Estimates from a network trained on simulations for real and hypothetical materials

[ML-r2SCAN+rVV10] Fm-3m HgF2(110) on Fm-3m ZrO2(111): interface dipole = -0.82 eV
[ML-r2SCAN] V3N4 (space group P1): centroid of the phonon DOS = 436 cm⁻¹
[ML-r2SCAN] Mg3Pt2Tl2 (space group C2/m): interband ε2 at 2 eV = 19.0
[ML-r2SCAN] (010)-oriented BBaLiO₃ surface (space group P2₁/c): estimated energy gap at the surface = 3.81 eV